According to ML-r2SCAN meta-GGA, AsBiO4(100) surface in No. 14 (from the bulk band edges) has an electron affinity of 3.73 eV. According to ML-r2SCAN meta-GGA, the (101) surface of ScO(NO3) in I4 (from the bulk band edges) has an electron affinity of 4.53 eV. According to ML-r2SCAN meta-GGA, BaHfN2(10-14) surface in No. 166 (from the bulk band edges) has an electron affinity of 2.11 eV. At the ML-HSE06 hybrid DFT level, As3FeGa2O12(10-1) surface in No. 5 (from the bulk band edges) shows an electron affinity of 4.82 eV.